These calculated values have been blurred a little, so none is exact

approximate HSE06 predicts that N on O's site next to W on Hf's site in Hf0.5Zr0.5O2 in hafnia's polar orthorhombic form, with Hf and Zr in alternate (001) planes (remark: a level of N_O–W_Hf may be missing) has a +1/0 charge-state transition energy above the VBM of 3.84 eV.
approximate HSE06 predicts that Ga on Zr's site next to Ta on Zr's site in monoclinic ZrO2 (remark: some electrons of Ga_Zr–Ta_Zr(-3) may be the host's own) has a transition level above valence band (-1/-3) of 5.26 eV.